| compound | symmetry | system | functional | remark | result |
|---|---|---|---|---|---|
| Sr<sub>2</sub>Mg<sub>2</sub>UReO<sub>10</sub> | Cm, monoclinic | (312) facet | ML-r2SCAN+rVV10 | - | ionization potential (IP) 4.4 eV |
| Ta(100) (Im-3m)/As<sub>2</sub>Te<sub>3</sub>(100) (C2/m) interface | - | - | ML-r2SCAN+rVV10 with HSE06 band edges | this method failed a lab check | Φ<sub>Bn</sub> 0.3 eV |